Task: estimate the ML-r2SCAN result for monoclinic Al4Sc2NdPr3O15 (Cc, no. 9) (temperature: 300).
Answer: isotope-pure κph at T = 300 K, averaged over directions (BTE, r2SCAN) 3.5 W/m·K